According to ML-DFT-r2SCAN, K2CdCl6 (potassium cadmium chloride) (P2) has a hole effective mass mp* of 7.1 m_0.